Machine-learning estimates, not calculations

1. Fm-3m Cu(110) on Pmc21 AlInN2(100) [wurtzite (11-20)]: estimated r²SCAN+rVV10 (remark: this method failed a lab check: work of separation) separation work 2.11 J m⁻²